{"formula": "Al0.5Ga0.5N/In0.0625Al0.6875Ga0.25N on GaN(0001)", "xc": "ML-HSE06 + spin-orbit coupling", "remark": "this method failed a lab check", "valence band offset ΔEv (positive if lower in In0.0625Al0.6875Ga0.25N) [eV]": 0.07}
{"formula": "AsOCl", "sg": "Pnma", "xc": "ML-hybrid DFT (HSE06)", "ε_inf": 3.88}
{"formula": "1T-TaSe2–monolayer MoSe2 interface", "xc": "ML-r2SCAN+rVV10 with HSE06 band edges", "remark": "this method failed a lab check", "n-type Schottky barrier [eV]": 1.13}
{"formula": "pabstite (BaSnSi3O9)", "case": "Fe_{Sn}, in the growth that favours it most", "xc": "ML-r2SCAN with HSE06 band edges", "remark": "further charges may be stable", "defect formation energy with EF halfway between the VBM and CBM [eV]": 0.64}
{"formula": "Ni(001) on AlF3(01−12) (rhombohedral trifluoride structure)", "xc": "ML-r2SCAN+rVV10", "remark": "this method failed a lab check", "reversible work per unit area to separate the interface into two free surfaces [J/m2]": 0.55}
{"formula": "Pd2Ga deposited on diamond(100)", "xc": "ML-r2SCAN with HSE06 band edges", "remark": "this method failed a lab check", "n-type Schottky barrier [eV]": 4.48}
{"formula": "PdTeCl2 in bilayer form", "xc": "ML-r2SCAN+rVV10", "remark": "this method failed a lab check", "energy per unit area required to separate the layers [J/m2]": 0.301}
{"formula": "SrZr2In6Au3", "sg": "P4/mmm", "xc": "ML-DFT (r2SCAN)", "formation energy [eV/atom]": -0.47}
{"formula": "Pn-3m Cu2O(111) on P-3m1 CaMg2Bi2(0001), fit 2", "xc": "ML-r2SCAN+rVV10 with HSE06 band edges", "valence band offset ΔEv (positive if lower in CaMg2Bi2) [eV]": -1.37}
{"formula": "Al4S3Se3 in bilayer form", "xc": "ML-r2SCAN+rVV10", "remark": "this method failed a lab check", "energy per unit area required to separate the layers [J/m2]": 0.270}
{"formula": "Hf0.79Zr0.13Si0.08O2 glass", "xc": "ML-r2SCAN+rVV10", "remark": "a learned potential made the glass", "mass density [g/cm3]": 8.44}
{"formula": "K2Zr6O13", "sg": "C2/m", "case": "O_{i}", "xc": "ML-hybrid DFT (HSE06)", "remark": "further charges may be stable", "donor level (+1/0) above Ev [eV]": 1.17}
{"formula": "Fe2MnCl8", "sg": "C2/c", "xc": "ML-r2SCAN+U+rVV10", "remark": "without LO-TO splitting", "highest-frequency Γ mode without LO–TO splitting [cm-1]": 398}
{"formula": "CsTlCu2Cl4", "sg": "I222", "xc": "ML-r2SCAN+rVV10", "estimated energy gap [eV]": 2.82}
{"formula": "(120) LaGaWO6 surface", "sg": "Pna2_1", "case": "from the bulk band edges", "xc": "ML-hybrid DFT (HSE06)", "ionization potential [eV]": 7.99}
{"formula": "(010) Na2Zn3Cu2 surface", "sg": "C2/m", "xc": "ML-DFT (r2SCAN)", "specific surface energy [J/m2]": 0.74}
{"formula": "Pnma La2TiO5(001) on Fm-3m Rb2Se(111)", "xc": "ML-r2SCAN+rVV10 with HSE06 band edges", "valence band offset ΔEv (positive if lower in Rb2Se) [eV]": -1.64}
{"formula": "PdTiNb2O6N2", "sg": "P-1", "xc": "ML-DFT (r2SCAN)", "ε_inf": 8.4}
{"formula": "Te0.73Y0.27O1.865 glass", "xc": "ML-r2SCAN with HSE06's shift", "remark": "a learned potential made the glass; this method failed a lab check", "estimated optical band gap (Tauc) [eV]": 3.74}
{"formula": "Ti3Al(10-10) on a hexagonal GaN(0001)A substrate, lattice match 2", "xc": "ML-r2SCAN+rVV10 with HSE06 band edges", "remark": "this method failed a lab check", "n-type Schottky barrier [eV]": 1.10}
{"formula": "Cr8Mg", "sg": "I4/mmm", "xc": "ML-DFT (r2SCAN)", "bulk elastic modulus [GPa]": 92}
{"formula": "PtBi deposited on ZnO(0001)", "xc": "ML-DFT (r2SCAN)", "interfacial energy [J/m2]": 1.07}
{"formula": "(10-17) Zn2HfZrN4 surface", "sg": "R-3m", "xc": "ML-DFT (r2SCAN)", "ionization potential [eV]": 4.48}
{"formula": "Ba12CaAg6", "sg": "P1", "case": "(010) surface", "xc": "ML-DFT (r2SCAN)", "specific surface energy [J/m2]": 0.35}
{"formula": "HfY deposited on a-ZrO2, interfacial oxygen 7 nm⁻²", "xc": "ML-DFT (r2SCAN)", "remark": "a learned potential made the glass", "work per unit area to separate the interface without relaxation [J/m2]": 3.97}
{"formula": "Cd3Mo deposited on a-HfSiO4", "xc": "ML-DFT (r2SCAN)", "remark": "a learned potential made the glass; this method failed a lab check", "Φm,eff [eV]": 4.02}
{"formula": "BaV3O8", "sg": "P3m1", "xc": "ML-r2SCAN+U and HSE06", "ε_inf": 4.39}
{"formula": "Ta8Co", "sg": "I4/mmm", "xc": "ML-DFT (r2SCAN)", "bulk elastic modulus [GPa]": 201}
{"formula": "largely disordered Sr3Ir deposited on a-Al2O3", "xc": "ML-DFT (r2SCAN)", "remark": "a learned potential made the glass; this method failed a lab check", "Φm,eff [eV]": 3.15}
{"formula": "As39Ge29S32 glass", "xc": "ML-r2SCAN+rVV10", "remark": "a learned potential made the glass", "formation energy per atom [eV/atom]": -0.06}
{"formula": "amorphous Si50Sr50 oxynitride with 19% N", "xc": "ML-DFT (r2SCAN)", "remark": "a learned potential made the glass", "static relative permittivity": 10.4}
{"formula": "BaCuFeO3", "sg": "P2/c", "case": "vacancy-mediated O self-diffusion, ion charge: -2, path: the easiest", "xc": "ML-r2SCAN on a learned potential's paths", "barrier height for migration [eV]": 0.72}